ML-r2SCAN+rVV10 gives P63/mmc MoSe2(0001) on C2/m PdPS3(001) (remark: this method failed a lab check) a work of separation of 0.26 J m-2.
ML-r2SCAN+rVV10 gives a (310) slab of MgCaSe2 [Fd-3m] a surface energy per unit area of 0.66 J m-2.
ML-r2SCANh predicts that TiZr3Ca4O12 [I4mm] has an estimated energy gap of 4.42 eV.
ML-GGA-PBEsol gives PS2 [Pa-3] a room-temperature resistivity of 48 μΩ cm.
ML-r2SCAN+rVV10 predicts that ScYLa2Te6 [P21/c] (remark: without LO-TO splitting) has a highest phonon wavenumber at q = 0 (without LO–TO splitting) of 211 cm^-1.
ML-r2SCAN+rVV10 predicts that the (01-1) surface of RbUH2Br8 [P-1] has a surface energy per unit area of 0.14 J m-2.
ML-r2SCAN+rVV10 gives a NbRu(101)/ScAl3(111) junction (remark: this method failed a lab check) a work of separation of 3.81 J m-2.
ML-r²SCAN gives InZr6BN2 [R-3m] a room-temperature resistivity of 61 μΩ cm.
ML-r²SCAN predicts that a (10-10) slab of Zn3Te8 [R-3] has a surface energy per unit area of 0.18 J m-2.
ML-r2SCAN+rVV10 with HSE06 band edges predicts that a mullite-type Bi2Ga4O9(010)/CuInS2(110) stack has a band offset VBM(Bi2Ga4O9) − VBM(CuInS2) of -2.13 eV.
ML-r2SCAN+rVV10 predicts that Ag2EuSiSe4 [I222] has a valence-band hole effective mass of 1.65 m₀.
ML-r2SCAN with HSE06 band edges gives Cr incorporated on the Sn sublattice in SnMg2GeP4 [I-4] (remark: further charges may be stable) a (0/-1) charge transition level above the VBM of 1.31 eV.